# Predictions of a model fitted to DFT for known or invented materials

CaGeN<sub>2</sub>(001) (I-42d)/Al<sub>2</sub>TiO<sub>5</sub>(011) (Cmcm) heterojunction / ML-r2SCAN+rVV10 with HSE06 band edges / valence band offset ΔE<sub>v</sub> (positive if lower in Al<sub>2</sub>TiO<sub>5</sub>) 2.09 eV
FeSe<sub>2</sub>(010) (Pnnm)/SrTiO<sub>3</sub>(110) (Pm-3m) heterojunction, lattice match 2 / ML-r2SCAN+rVV10 with HSE06 band edges / valence band offset ΔE<sub>v</sub> (positive if lower in SrTiO<sub>3</sub>) 2.45 eV